All results below come from a machine-learned surrogate that estimates what the named method would give; none is a calculation or measurement. Some random noise has been added.

Q: What is the ML-r2SCAN film-substrate work of separation (including relaxation, with the impurity remaining on the surface where it is more stable) for fluorite-type ThO2(111) coated with NiAl(110), with Mg at a coverage of 1/3 ML at the boundary (remark: not checked against measurements)? A: 0.7 J/m².
For one O atom in an interstitial position directly beside a single Br atom replacing Si in Si, we find the ML-HSE06 defect-pair binding energy (all species neutral, positive for attraction) to be 1.41 eV.
Note on Ta at an interstitial site at the interface that Si(001) forms with La (remark: an idealized interface): dopant segregation energy (positive if the dopant prefers the semiconductor interior to every interface site) with ML-r2SCAN is -1.83 eV.
Estimated segregation energy for an interface between Cu (fcc) and SiGe(110) containing a single Al interstitial (remark: an idealized interface) (ML-r2SCAN): about -2.7 eV.
In ML-HSE06, the association energy (energy released on pairing, with all species neutral) associated with silicon containing Co substituting for Si and substitutional Be as nearest neighbours is 0.4 eV.
Here the segregation energy per dopant atom for a substitutional Te atom where ZrCr2 (relaxed from COD 1524738) meets Si(001) (remark: an idealized interface) is given by ML-r2SCAN as -1.6 eV.
The predicted interface segregation energy (lowest-energy interface site minus semiconductor bulk site) for ScSi on Ge(001) with interstitial Sc at the interface (remark: an idealized interface), using ML-r2SCAN, is -2.2 eV.
Evaluating the film-substrate work of separation (including relaxation, with the impurity remaining on the surface where it is more stable) for Al3Sc(111) bonded to B-ended HfB2(0001) (aluminium diboride structure) with C at 3/4 monolayer coverage in between (remark: this method has passed no lab check, and failed one on pairs that react) with ML-r2SCAN+rVV10 gives about 2.13 J/m².
Turning to an interstitial Cu atom placed at the MoB-on-SiGe(001) interface (remark: an idealized interface), the ML-r2SCAN bulk-to-interface transfer energy (dopant energy at the best interface site minus that in the semiconductor) amounts to about -0.97 eV.
Our ML-r2SCAN+rVV10 estimate of the work of separation after relaxation for the Zn(0001)/MoSi2(110) (molybdenum disilicide structure) junction incorporating 12.7 Cl atoms per square nanometre (remark: this method has passed no lab check, and failed one on pairs that react) is 1.4 J/m2.
